Surrogate-model predictions

cubic LuPd(110)/α-SrUO4(01-12) interface | surrogate r2SCAN+rVV10 (remark: this method failed a lab check: work of separation) | work of separation (WoS) 2.38 J/m²
trigonal CaO2H2(0001)/6H SiC(0001)A interface | surrogate r2SCAN+rVV10 | work of separation (WoS) 1 J/m²
L12 HfIr3(111)/cubic Fe(100) interface | surrogate r2SCAN+rVV10 | work of separation (WoS) 4.42 J/m²
tetragonal Bi2OS2(001)/scheelite-type SrZnF4(101) interface | surrogate r2SCAN+rVV10 | work of separation (WoS) 0.47 J/m²
hexagonal Ru(0001)/TiSi2-type RuAl2(001) interface | surrogate r2SCAN+rVV10 (remark: this method failed a lab check: work of separation) | work of separation (WoS) 4.78 J/m²
interface between Al(001) and BaO-ended BaTiO3(001) | surrogate r2SCAN+rVV10 (remark: this method failed a lab check: a work of adhesion's change between two substrates) | interfacial cleavage energy 0.6 J/m²
tetragonal ZrAl3(001)/monoclinic Ni3Sn4(100) interface | surrogate r2SCAN+rVV10 | work of separation (WoS) 3.2 J/m²
hexagonal SrAg5(11-21)/M'-GdTaO4(001) interface | surrogate r2SCAN+rVV10 (remark: this method failed a lab check: work of separation) | work of separation (WoS) 1.07 J/m²
cubic Na2S(111)/rhombohedral AlF3(0001) interface | surrogate r2SCAN+rVV10 | work of separation (WoS) 1.02 J/m²
rhombohedral B6P(01-12)/tetragonal BaCu2O2(100) interface | surrogate r2SCAN+rVV10 | work of separation (WoS) 2.51 J/m²
Fm-3m Pb(110) on P21/m TaS3(10-2) | surrogate r2SCAN+rVV10 | work of separation (WoS) 0.45 J/m²
rhombohedral RbPrSe2(10-11)/chalcopyrite MgGeAs2(110) interface | surrogate r2SCAN+rVV10 | work of separation (WoS) 0.42 J/m²